Surrogate-model predictions

* monoclinic HfO2, Ba substituting for Hf with the Re_Hf substitutional defect as its nearest neighbour: surrogate HSE06 (remark: shallow levels aren't counted) ε(0/-1) − E_V 3.07 eV